Machine-learning estimates, not calculations

ML-r²SCAN+rVV10 predicts that the Al(111)–MgGa2O4(001) (spinel type) interface (remark: this method failed a lab check: a work of adhesion's change between two substrates) has a reversible work per unit area to separate the interface into two free surfaces of 0.73 J/m2. ML-r²SCAN+rVV10 gives monoclinic Ni3Sn4(001)/L12 ThRh3(111) a work per unit area to separate the interface into two free surfaces of 2.97 J/m2.